Surrogate-model predictions

- theta-Al2O3, Ge–Sn defect pair (GeAl–SnAl): ML-predicted HSE06 association energy for Ge_Al^{-} + Sn_Al^{-} -> (Ge_Al-Sn_Al)^{2-} (energy cost of separating the pair) -0.01 eV
- rhombohedral LaAlO3, Mg–Ta defect pair (MgAl–TaLa): ML-predicted HSE06 (remark: shallow levels aren't counted) (3+/2+) defect level above the top of the valence band 0.04 eV
- fluorite-type CaF2, Cr interstitial migration, 2+ charge state: ML-r2SCAN migration barrier 1.57 eV
- orthorhombic NiSi, vacancy-mediated Mn diffusion on the Si sublattice: surrogate r2SCAN migration barrier 1.74 eV